formula	space group	functional	result
Zr8Zn2C3As3	P-3m1	ML-r2SCAN	plasma frequency 2.4 eV
ordered Ta₀.₅Nb₀.₅Sb₂	Amm2	ML-r2SCAN+rVV10	estimated band gap 0.0 eV